Estimated by a model fitted to DFT

surrogate r2SCAN+rVV10 gives a hexagonal GaN(101̄0)/orthorhombic LaAsTe(101) junction a work of separation of 0.69 J/m2.
surrogate r2SCAN+rVV10 predicts that Pna21 CdP2(010) on Pnna GeAsSe(001) has a work of separation of 0.36 J/m2.
surrogate r2SCAN+rVV10 predicts that P-6m2 TaN(10-10) on F-43m ZnTe(100) (remark: this method failed a lab check: work of separation) has a work of separation of 0.48 J/m2.
surrogate r2SCAN+rVV10 predicts that a monoclinic Pb₂O₃(102̄)/hexagonal Li₃P(101̄0) junction has a work of separation of 1.19 J/m2.
surrogate r2SCAN+rVV10 gives Pm-3m TiIr3(100) on F-43m InAs(100) (remark: this method failed a lab check: work of separation) a work of separation of 3.26 J/m2.
surrogate r2SCAN+rVV10 gives a tetragonal Ti₃Ge(110)/tetragonal HfSiS(001) junction a work of separation of 1.81 J/m2.
surrogate r2SCAN+rVV10 predicts that an orthorhombic CrB(010)/α2-Ti₃Al(0001) junction has a work of separation of 5.1 J/m2.
surrogate r2SCAN+rVV10 gives a hexagonal Ru(101̄0)/cubic LaSe(100) junction a work of separation of 3.07 J/m2.
surrogate r2SCAN+rVV10 gives a cubic Ag₂O(110)/SiO₂(110) [I4̄2d] junction a work of separation of 1.55 J/m2.
surrogate r2SCAN+rVV10 predicts that R-3 NaBiO3(0001) on P63/mmc LiNbO2(0001) has a work of separation of 1.79 J/m2.
surrogate r2SCAN+rVV10 gives a cubic GaAs(110)/rhombohedral AlF₃(112̄0) junction a work of separation of 0.52 J/m2.
surrogate r2SCAN+rVV10 predicts that a L10 MnPt(101)/rhombohedral AgScO₂(0001) junction (remark: this method failed a lab check: work of separation) has a work of separation of 1.77 J/m2.
surrogate r2SCAN+rVV10 predicts that Ga(010) deposited on zinc blende-structured SiC(110) (remark: this method failed its lab check) has a work of separation of 2.57 J/m2.
surrogate r2SCAN+rVV10 predicts that an orthorhombic CaCl₂(110)/tetragonal PdS(101) junction has a work of separation of 0.59 J/m2.
surrogate r2SCAN+rVV10 gives Fm-3m LaN(100) on R3m MoS2(0001) a work of separation of 0.67 J/m2.
surrogate r2SCAN+rVV10 predicts that a hexagonal ScB₂(112̄0)/hexagonal NdGa₂(0001) junction has a work of separation of 2.83 J/m2.